Sn(100) on ZrO2-ended BaZrO3(001) (cubic perovskite structure) | ML-r2SCAN+rVV10 with HSE06 band edges | Schottky barrier Φn 1.46 eV
TiN(001)/NaCl(001) (rock salt type) stack | ML-r2SCAN+rVV10 with HSE06 band edges | Schottky barrier Φn 1.65 eV
Bi(0001)/BaF₂(111) (fluorite type) stack | ML-r2SCAN+rVV10 with HSE06 band edges | Schottky barrier Φn 3.86 eV
Sn(100) on La2SiO5(100) (X1 oxyorthosilicate structure) | ML-r2SCAN+rVV10 with HSE06 band edges | Schottky barrier Φn 2.58 eV